Approximate values from a learned model (not calculations):

ML-r2SCAN gives the (210) surface of Hf4TaN5 (I4/mmm) a γ_surf of 1.94 J/m2.
ML-r²SCAN+rVV10 predicts that Ba0.66Sc0.34O0.85N0.21 glass (remark: a learned potential made the glass) has a density ρ of 5.00 g cm⁻³.
ML-r2SCAN predicts that B53N35C12 glass (ρ = 3.114 g/cm³) (remark: a learned potential made the glass) has a low-frequency dielectric constant of 10.1.
ML-r2SCAN gives the (100) surface plane of BaCa2Ge3O9 (P-1) (from the bulk band edges) an ionization energy of 6.46 eV.
ML-r2SCAN predicts that ordered Mg0.2Cd0.8O (P-6m2) has an enthalpy of formation of -1.47 eV atom⁻¹.
ML-RPBE gives the (001) surface plane of BaCuS3 (P21) an E_ads of CO (RPBE) of -0.26 eV.
an ML model of the study of adsorption in HSE06 (starting from r²SCAN's structures) gives the (101) surface of CaZrBi (P4/nmm) an E_ads of CO (HSE06) of -2.51 eV.
ML-r2SCAN gives SrZr9Ag2 (I41/amd) a shear modulus of 33.0 GPa.
ML-r²SCAN and r²SCAN+rVV10 predicts that TlHoTe2 (R-3m) has a static εr of 20.1.
ML-r²SCAN+rVV10 predicts that the (10-10) surface plane of Mn2InSn (P63/mmc) has a WF of 4.36 eV.
ML-r2SCAN predicts that Ho on InGaAs2(110) has an interface energy per unit area of -3.57 J/m2.
ML-r2SCAN predicts that the (100) surface plane of ZnRu2Al10 (Cmcm) has a γ_surf of 1.36 J/m2.
ML-HSE06 predicts that amorphous Si13Se87 (remark: a learned potential made the glass) has a predicted band gap excluding tail states of 2.40 eV.
an ML model of the study of a defect (r²SCAN, against HSE06's band edges) predicts that an interstitial Cl atom (Cl_i) in BeGeN2 (I-42d) (remark: further charges may be stable) has a ΔEf of the defect at midgap under optimal growth conditions for its formation of 8.67 eV.
ML-r2SCAN gives Sn3Sc4O9 (R-3) a shear modulus of 27.6 GPa.
ML-HSE06+SOC predicts that the InP/Al0.125Ga0.875Sb interface, coherently strained to (110)-oriented InP (remark: this method failed a lab check) has a band offset VBM(InP) − VBM(Al0.125Ga0.875Sb) of -1.26 eV.